Neural-network predictions for known or invented materials

When amorphous hafnium tantalum yttrium silicon oxynitride (Hf<sub>0.63</sub>Ta<sub>0.19</sub>Y<sub>0.09</sub>Si<sub>0.09</sub>O<sub>0.86</sub>N<sub>0.794</sub>) is calculated with ML-r2SCAN+rVV10 (remark: a learned potential made the glass), the formation energy is -2.58 eV atom⁻¹. When the (0001) surface of AgScP2Se6 (P-31c) is calculated with an ML model of the study of adsorption in HSE06+D4 (starting from r2SCAN+rVV10's structures), the ΔE<sub>ads</sub>(CO) at the HSE06-D4 level is -0.23 eV. When Pm-3m Ti3InN(110) on P63/mmc AgAlO2(10-10) is calculated with ML-r2SCAN+rVV10 with HSE06 band edges (remark: this method failed a lab check), the n-type SBH is 0.68 eV. We ran ML-r2SCAN+rVV10 on rhombohedral trifluoride-structured AlF<sub>3</sub> (01−12) covered by CuPd (110) (remark: this method failed a lab check) and found that its interfacial work of separation is 0.39 J/m2. We ran an ML model of a learned potential on amorphous scandium silicon aluminum oxynitride (Sc<sub>0.41</sub>Si<sub>0.37</sub>Al<sub>0.22</sub>O<sub>1.225</sub>N<sub>0.306</sub>) and found that its mass density ρ<sub>m</sub> is 3.15 g/cm³. We ran ML-r2SCAN+rVV10 on Zn<sub>2</sub>Sn<sub>2</sub>As<sub>3</sub>N (C2, No. 5) and found that its shear modulus μ is 39.4 GPa. We ran ML-r2SCAN+rVV10 with HSE06 band edges on MgO (100) covered by ScPd<sub>3</sub> (110) (remark: this method failed a lab check) and found that its n-type SBH is 3.04 eV. When C23H45N3O3 (P1) is calculated with ML-HSE06, the estimated bandgap is 6.11 eV. When Si0.125Ge0.875/Si0.59375Ge0.40625 on Si0.4375Ge0.5625(001) is calculated with ML-HSE06 with spin–orbit coupling (remark: this method failed a lab check), the valence band offset (Si<sub>0.125</sub>Ge<sub>0.875</sub> relative to Si<sub>0.59375</sub>Ge<sub>0.40625</sub>) is 0.43 eV. When a-Te<sub>0.73</sub>W<sub>0.27</sub>O<sub>2.27</sub> is calculated with ML-r2SCAN with HSE06's shift (remark: a learned potential made the glass; this method failed a lab check), the estimated optical gap E<sub>opt</sub> from Tauc extrapolation is 3.53 eV. When BL Zr<sub>2</sub>PTe<sub>2</sub> is calculated with ML-r2SCAN+rVV10 (remark: this method failed a lab check), the work of adhesion is 0.361 J/m2. We ran ML-HSE06 on C<sub>14</sub>H<sub>13</sub>NOS (100) (P2<sub>1</sub>, No. 4) (from the bulk band edges) and found that its IP is 5.52 eV. When a-Al<sub>0.82</sub>Sr<sub>0.18</sub>O<sub>x</sub> is calculated with an ML model of a learned potential, the mass density ρ<sub>m</sub> is 3.22 g/cm³. When W<sub>2</sub>B/Ga<sub>2</sub>AsP (001) is calculated with ML-r2SCAN, the specific interface energy γ<sub>i</sub> is 1.89 J/m2. We ran ML-RPBE on Hf<sub>3</sub>PdC (001) (Cmcm, No. 63) and found that its E<sub>ads</sub>(H) from RPBE is -1.07 eV. When ThTi<sub>2</sub> (10-11) (R-3m, No. 166) is calculated with ML-r2SCAN, the E<sub>vac</sub> − E<sub>F</sub> is 3.35 eV. When Ni5GeO8 (R-3m) is calculated with ML-r2SCAN+U, the estimated bandgap is 0.00 eV. When MgMn<sub>2</sub>Ga<sub>2</sub>O<sub>8</sub> (Imm2, No. 44) is calculated with ML-r2SCAN+U, the bulk modulus is 159 GPa. We ran an ML model of the study of adsorption in HSE06+D4 (starting from r2SCAN's structures) on SiGa<sub>2</sub>As<sub>2</sub> (121) (P2<sub>1</sub>/c, No. 14) and found that its HSE06+D4 adsorption energy of oxygen is -0.19 eV. When BaMgSi (001) (P4/nmm, No. 129) is calculated with ML-r2SCAN, the surface energy γ is 0.28 J/m2. When La<sub>3</sub>BN (Pnma, No. 62) is calculated with ML-r2SCAN, the shear modulus μ is 29.3 GPa. When LiBa2AgSb2 (P-6m2) is calculated with ML-r2SCAN+rVV10, the hole mass is 0.244 m₀. When KCa<sub>3</sub>O<sub>8</sub> (C2/m, No. 12) is calculated with ML-HSE06, the optical permittivity ε<sub>opt</sub> is 2.71. When Pmc21 AlInN2(010) [wurtzite (10-10)] on P42/mnm GeO2(100) is calculated with ML-r2SCAN+rVV10 with HSE06 band edges, the valence band offset (AlInN<sub>2</sub> relative to GeO<sub>2</sub>) is 2.29 eV.